Learned estimates of DFT results for known or invented materials (not simulated directly)

* C2/m Ta2Te3(20-1) on F-43m AlAs(110): ML-r2SCAN+rVV10 with HSE06 band edges (remark: this method failed a lab check) n-type barrier height 1.04 eV
* rhombohedral PdCoO2(0001)/β-TeO3(11-20): ML-r2SCAN+rVV10 with HSE06 band edges (remark: this method failed a lab check) n-type barrier height 0.06 eV